crystal & theory & remark & contact angle θ [deg] \\
\hline
film of Au(111) on N-ended Ti3AlN(111) & ML-r2SCAN+rVV10 & this method failed a lab check & 18 \\
film of Fe(110) on RuB2(110) & ML-r2SCAN+rVV10 & this method failed a lab check & 54 \\
film of In(101) on C-ended Ti3AlC(001) & ML-r2SCAN+rVV10 & this method failed a lab check & 2 \\
Sn(100) on SnO2(110) (rutile structure) & ML-r2SCAN+rVV10 & this method failed a lab check & 7 \\
film of Ir(001) on W2C(101) & ML-r2SCAN+rVV10 & this method failed a lab check & 61 \\
film of Cu3Au(111) on RuB2(110) & ML-r2SCAN+rVV10 & this method failed a lab check & 16 \\
film of In(101) on YAlO3(100) & ML-r2SCAN+rVV10 & this method failed a lab check & 63 \\
Tl(0001) on HfSi2(101) (C49 structure) & ML-r2SCAN+rVV10 & this method failed a lab check & 0 \\
film of Ca(111) on Li-ended LiAlO2(101) & ML-r2SCAN+rVV10 & this method failed a lab check & 57 \\
film of Y(0001) on MgCO3(10−14) & ML-r2SCAN+rVV10 & this method failed a lab check & 89 \\
film of Rh(001) on Ta3N5(011) & ML-r2SCAN+rVV10 & this method failed a lab check & 101 \\
film of Pd(111) on BeO(11−20) & ML-r2SCAN+rVV10 & this method failed a lab check & 122 \\
film of Ag(001) on AlN(11−20) & ML-r2SCAN+rVV10 & this method failed a lab check & 92 \\
film of Cu3Au(111) on C-ended Ti3AlC(001) & ML-r2SCAN+rVV10 & this method failed a lab check & 44 \\
film of RuAl(110) on Si-ended W5Si3(110) & ML-r2SCAN+rVV10 & this method failed a lab check & 66 \\
film of Fe(110) on TaSi2(0001) & ML-r2SCAN+rVV10 & this method failed a lab check & 48 \\